Machine-learning estimates, not calculations

Crystal, Theory, Remark, Work of interfacial separation [J/m2]
Al(111) on Ge2ON2(110), ML-r²SCAN+rVV10, this method failed a lab check: work of separation, 2.1